Surrogate-model predictions

| formula | method | remark | result |
|---|---|---|---|
| tungsten (110) (Im-3m) grown on cubic strontium sulfide (100) | ML-r2SCAN+rVV10 | this method failed a lab check: work of separation | ideal work of separation (W_sep) 1.1 J/m^2 |
| B-terminated aluminium diboride-structured titanium diboride (0001)/platinum (001) interface | ML-r2SCAN+rVV10 | this method has passed no lab check, and failed one on pairs that react | separation work 5.1 J/m^2 |
| cubic boron nitride (110) grown on cubic silicon (110) | ML-r2SCAN+rVV10 | - | ideal work of separation (W_sep) 1.3 J/m^2 |
| tetragonal Zr9S2 (001) grown on cubic germanium telluride (100) | ML-r2SCAN+rVV10 | this method failed a lab check: work of separation | ideal work of separation (W_sep) 2.8 J/m^2 |
| tetragonal MnIr (112) grown on tetragonal bismuth oxytelluride (103) | ML-r2SCAN+rVV10 | this method failed a lab check: work of separation | ideal work of separation (W_sep) 1.9 J/m^2 |
| rhombohedral lanthanum aluminate (10-14) grown on rhombohedral neodymium aluminate (11-20) | ML-r2SCAN+rVV10 | - | ideal work of separation (W_sep) 3.5 J/m^2 |
| trigonal ThCu2P2 (0001) grown on orthorhombic Ag2BaSnS4 (010) | ML-r2SCAN+rVV10 | - | ideal work of separation (W_sep) 0.6 J/m^2 |
| P-6m2 WC(10-10) on Fm-3m Ir(100) | ML-r2SCAN+rVV10 | - | ideal work of separation (W_sep) 5.4 J/m^2 |
| R-3m Bi4Se3(0001) on I4/mmm TiAl3(001) | ML-r2SCAN+rVV10 | - | ideal work of separation (W_sep) 1.8 J/m^2 |
| P-6m2 MoP(0001) on F-43m NdPdBi(100) | ML-r2SCAN+rVV10 | this method failed a lab check: work of separation | ideal work of separation (W_sep) 2.8 J/m^2 |
| tetragonal iridium oxide (110) grown on cubic AuZn (100) | ML-r2SCAN+rVV10 | - | ideal work of separation (W_sep) 3.3 J/m^2 |
| Cmcm CaTi2O4(001) on Pm-3m TiRe(100) | ML-r2SCAN+rVV10 | - | ideal work of separation (W_sep) 2.8 J/m^2 |
| tetragonal calcium molybdate (101) grown on orthorhombic magnesium silicon nitride (100) | ML-r2SCAN+rVV10 | - | ideal work of separation (W_sep) 1.1 J/m^2 |
| tetragonal lead fluorobromide (001) grown on cubic barium selenide (100) | ML-r2SCAN+rVV10 | - | ideal work of separation (W_sep) 0.3 J/m^2 |
| Pnnm PtGe2(110) on Fd-3m ZnGa2O4(110) | ML-r2SCAN+rVV10 | this method failed a lab check: work of separation | ideal work of separation (W_sep) 1.4 J/m^2 |
| cubic dirhodium phosphide (110) grown on hexagonal molybdenum mononitride (10-10) | ML-r2SCAN+rVV10 | - | ideal work of separation (W_sep) 3 J/m^2 |